formula, theory, remark, low-frequency dielectric constant
glassy Sn0.45In0.28Si0.21Zn0.06O1.8, ML-r2SCAN meta-GGA, a learned potential made the glass, 13
amorphous Mg48Hf33Ba19 oxide, ML-r2SCAN meta-GGA, a learned potential made the glass, 14
amorphous Hf38La32Al30 oxynitride with 36% N, ML-r2SCAN meta-GGA, a learned potential made the glass, 20
glassy Si0.54Al0.3Ba0.09Y0.07O1.725, ML-r2SCAN meta-GGA, a learned potential made the glass, 6.7